Approximate values from a learned model for real and hypothetical materials (not calculations):

ML-r2SCAN meta-GGA run on La11Y3Al9Zn8Co2 in P4/mmm finished: shear modulus = 34 GPa
ML-HSE06 hybrid DFT run on trigonal EuLaO2Te in P3m1 finished: formation energy = -2.8 eV per atom